Provenance: each value below was estimated by a machine-learned model emulating the named method, and none was calculated or measured. Some random noise has been added.

[ML-hybrid DFT (HSE06)] The binding energy (positive if they attract) (between neutral defects) for the Ta–Li complex (Ta_Ca–Li_i) in calcium difluoride (CaF2) (Fm-3m) is about 0.1 eV.
Applied to a Zr–Mo defect pair (Zr_Al–Moᵢ) in aluminium nitride, ML-hybrid DFT (HSE06) gives the complex binding energy for neutral defects (energy released on pairing) as 1.0 eV.
Checked the ML-hybrid DFT (HSE06) association energy (positive means attraction) for neutral pair from neutral constituents for an interstitial B atom complexed with vanadium on the Sn site in cassiterite (O2Sn) and got 0.91 eV.
Evaluating the binding energy (positive if they attract) (between neutral defects) for the Sb_S-Te_S complex in tungstenite (tungsten(IV) sulfide) (P6₃/mmc) with ML-hybrid DFT (HSE06) gives about 0.0 eV.
Modelling Sb on O's site next to Si on O's site in tetragonal SrTiO3 (I4/mcm) with ML-hybrid DFT (HSE06), one finds that the binding energy of the complex (> 0 is attractive) for neutral pair from neutral constituents is 0.79 eV.
For Ag on Si's site next to S on O's site in HfSiO4 (I41/amd), we find the ML-hybrid DFT (HSE06) binding energy E_b for neutral pair from neutral constituents (> 0 is attractive) to be 2.2 eV.
The value we adopt for the ML-hybrid DFT (HSE06) complex binding energy (sum of the two neutral formation energies minus that of the neutral pair) of Br on the S sublattice directly beside Sb on the S sublattice in MoS2 monolayer is 1.7 eV.
With exchange and correlation described by ML-hybrid DFT (HSE06), the binding energy (positive if they attract) (between neutral defects) for Co on Zn's site next to Pd on Zn's site in ZnTe (F-43m) is 0.62 eV.
ML-hybrid DFT (HSE06) | Co_Zr–Cu_Zr in HZO (Pc, alloy with ordered site occupancy) | binding energy (positive if they attract) (between neutral defects) | 0.5 eV
Method: ML-hybrid DFT (HSE06); property: binding energy (positive if they attract) (between neutral defects); structure: a complex of interstitial Fe and interstitial Mn in rutile (titanium(IV) oxide); value: 0.17 eV.
Here the binding energy (neutral pair from neutral constituents, > 0 is attractive) for a Re_B-N_i pair in hexagonal boron nitride is given by ML-hybrid DFT (HSE06) as 2.6 eV.
The entry for a defect pair of a substitutional O impurity at the C site and a substitutional Sb impurity at the Si site in 4H-silicon carbide records the ML-hybrid DFT (HSE06) binding energy E_b (positive if bound) for neutral pair from neutral constituents as 1.50 eV.
Our ML-hybrid DFT (HSE06) estimate of the E_b (neutral defects, energy released on pairing) for a nearest-neighbor V(O)–N(O) pair in hexagonal lanthanum sesquioxide is 3.5 eV.
Next is V_O–Sn_La in hexagonal lanthanum oxide (P-3m1, no. 164), where ML-hybrid DFT (HSE06) puts the binding energy (energy cost of separating the pair) for neutral defects at about 1.5 eV.
